Machine-learning estimates, not calculations

* zinc-blende ZnS, V_Zn-Mn_i pair: ML-estimated HSE06 (remark: shallow levels aren't counted) transition level above valence band (+1/0) 1.01 eV